Estimates for ideal, clean interfaces

trigonal discandium carbide (0001)/tetragonal SrAu$_2$O$_4$(112) interface by ML-predicted r2SCAN+rVV10 (remark: this method failed a lab check: work of separation) -> work of separation (WoS) 6.44 J/m2
tetragonal Ba$_2$Nb$_5$O$_9$(001)/cubic lanthanum monoselenide (100) interface by ML-predicted r2SCAN+rVV10 -> work of separation (WoS) 2.4 J/m2